Properties predicted by machine learning for materials that may not exist (not first-principles results)

Formula  Space group  Functional  E_coh [eV per atom]
BaPtBr6  C2/c  ML-r2SCAN  3.1
MoPt9Au2  P4/mmm, tetragonal  ML-r2SCAN  5.4
BaMg2Zn3  Cmcm, orthorhombic  ML-r2SCAN  1.8
TmSc3O6  I212121, orthorhombic  ML-r2SCAN  7.2
TiY2In2  P4/mbm  ML-r2SCAN  4.0
Hf6CoSe2  P-62m, hexagonal  ML-r2SCAN  6.0
Hf8Zr2Cu3Rh3  P63/mcm  ML-r2SCAN  6.0
SrLuInS3  Pnma, orthorhombic  ML-r2SCAN+rVV10  4.9
C11H15ClN2O3S  P-1, triclinic  ML-r2SCAN+rVV10  4.6
Y6SO12  R-3, rhombohedral  ML-r2SCAN+rVV10  6.8
MoCu4  R-3m, rhombohedral  ML-r2SCAN  4.1
Cs2ScUIn3Te4S4  Pmm2, orthorhombic  ML-r2SCAN+rVV10  4.0
In3SiSbO9  P3221, trigonal  ML-r2SCAN  4.8
CsRbTe3  Cmc21, orthorhombic  ML-r2SCAN+rVV10  2.7
SrIrSb  Pnma, orthorhombic  ML-r2SCAN  4.5
Nb8W6O7  P4/mmm, tetragonal  ML-r2SCAN  7.1